Every entry in this file is a machine-learned estimate of what the listed functional would return, not a calculated or measured result. Some random noise has been added.

In the case of the Pt-Ba pair (Ptᵢ–Ba_Hf) in monoclinic ordered Hf₀.₅Zr₀.₅O₂ (Pc, an ordered alloy), the binding energy (positive if they attract) (between neutral defects) from ML-HSE is 4.9 eV.
For the binding energy Eb for neutral pair from neutral constituents (energy released on pairing) for the complex formed by the vanadium interstitial and interstitial oxygen in theta-Al2O3, the ML-HSE value is 5.4 eV.
The ML-HSE binding energy (positive if they attract) (between neutral defects) for a complex of Cr at the Si position and interstitial C in alpha-quartz SiO₂ is 2.2 eV.
Result for the F-Re pair (FO–ReZr) in baddeleyite (zirconium(IV) oxide), ML-HSE level, binding energy of the complex (neutral defects, positive if bound): about 3.6 eV.
Within the ML-HSE approximation, the binding energy of the complex (energy cost of separating the pair) for neutral defects for interstitial gold next to a substitutional copper impurity at the silicon site (Au_i–Cu_Si) in zircon-type ZrSiO4 takes the value 2.8 eV.
System: the N–B complex (N$_\text{i}$–B$_\text{i}$) in Cu$_2$O (Pn-3m); functional: ML-HSE; E$_{bind}$ (energy released on pairing) for neutral defects: 4.0 eV.
In this work, the binding energy of the complex for neutral pair from neutral constituents (isolated defects minus complex) for C_O–Cl_O in rutile (titanium(IV) oxide) at the ML-HSE level is about 1.6 eV.
Going by ML-HSE, the binding energy (positive if they attract) (between neutral defects) for an interstitial Mo atom paired with Al at the Ti position (Mo_i–Al_Ti) in tetragonal SrTiO3 should be about 3.60 eV.
The ML-HSE data give the binding energy (isolated defects minus complex) for neutral defects for a pair made of a bromine atom occupying an arsenic lattice site and the fluorine interstitial in cubic AsB (F4̄3m, no. 216) as about 2.7 eV.
Q: What is the ML-HSE binding energy (positive if they attract) (between neutral defects) for silver at an interstitial site next to nitrogen at an interstitial site in rutile titanium(IV) oxide? A: 2.3 eV.
We consider chromium at an interstitial site complexed with zinc at an interstitial site in θ-aluminium oxide (C2/m, #12), for which the ML-HSE E_bind for neutral pair from neutral constituents (energy cost of separating the pair) is about 0.13 eV.
ML-HSE predicts the binding energy E_b for neutral pair from neutral constituents (energy released on pairing) for the Cᵢ-Re_Sr complex in antiferrodistortive SrTiO₃ to be 5.5 eV.
What does ML-HSE give for the binding energy (positive if they attract) (between neutral defects) of Co on C's site next to La on C's site in C (Fd-3m)? 3.0 eV.
Here the association energy (neutral pair from neutral constituents, energy released on pairing) for a complex of ruthenium at the molybdenum position and a vacancy on the molybdenum sublattice in 2H-molybdenum disulfide (P6$_3$/mmc) is given by ML-HSE as about 0.73 eV.
In ML-HSE, the complex binding energy (energy cost of separating the pair) for neutral defects associated with an O monovacancy next to interstitial Co in zircon (ZrSiO4) is about 3.4 eV.
Within the ML-HSE approximation, the binding energy (positive if they attract) (between neutral defects) for a pair made of interstitial Mn and substitutional Bi on the C site in 4H-SiC takes the value 0.4 eV.
The ML-HSE functional places the defect-pair binding energy for a complex of a single sulfur adatom and one copper atom adsorbed on the sheet at nearest-neighbour separation in single-layer molybdenum ditelluride (remark: all defects neutral) at 1.8 eV.
Method: ML-HSE; property: binding energy (positive if they attract) (between neutral defects); structure: a defect pair of interstitial hafnium and interstitial hafnium in θ-Al2O3; value: about 0.3 eV.
